ML estimates for materials that may not exist (not simulated directly):

We ran an ML model of the study of a defect (r2SCAN, against HSE06's band edges) on a Sb dopant on a Sn site (Sb$_{Sn}$) in BeSnAsP (Cc) (remark: further charges may be stable) and found that its formation energy of the defect with the Fermi level at mid-gap, under growth conditions that favour it is 1.09 eV.